Task: estimate the ML-r2SCAN result for ZrRhSb in #1.
Answer: average electron effective mass 1.13 mₑ